| crystal | space group | theory | formation energy from the elements [eV per atom] |
|---|---|---|---|
| ordered YSe1.5S0.5 | Pm | ML-r2SCAN+rVV10 | -1.90 |